Estimated by a model fitted to DFT

Within ML-predicted r2SCAN, Mn in interstitial configuration, q = +3 in HfZrO4 [Pc] (ordered ferroelectric) is found to have a migration enthalpy of 2.19 eV.
Within estimated r2SCAN, F_C + V_C complex in the +1 charge state in SiC [P63mc] (4H) is found to have a migration barrier of 3.8 eV.